Estimates, from a fitted model

# ML-estimated band gap [eV]; ML-estimated shear modulus [GPa]; ML-estimated bulk modulus [GPa]; ML-estimated Debye temperature θ_D [K]
Cs0.9Cu0.1Fe2Te3, 0.28, 9.9, 16.9, 148
orthorhombic NaTaRb2Se4 (Fddd), 2.59, 6.3, 14.7, 127
Pb0.39Ge0.61Se, 0.81, 15.7, 39.3, 176
NaSrNi2F7, 5.22, 33.6, 71, 402
I0.54W0.46O3, 3.09, 35.2, 45.6, 292
LiFe4P3O12, 3.02, 46.9, 103, 521
monoclinic NaFe(TeO4)2 (P2/c), 2.29, 53, 100, 431
Ba8ErP5O6, 1.21, 26.9, 49.9, 248
CsLaTe2, 2.63, 14.2, 25.1, 153
KAg3S2, 1.29, 14.4, 40.9, 190
Y0.98Tb0.02Cu3Te3, 0.33, 24.4, 53, 217
AgScSiSe4, 1.72, 19.7, 46.9, 213
Cd3Ta2Se9, 1.40, 15.4, 31.3, 167
Bi3P2O9, 3.59, 41.1, 78, 317
Nd0.51Lu0.49VO4, 3.57, 49.0, 126, 395
Zn0.8Mn0.2O, 3.12, 39.9, 133, 398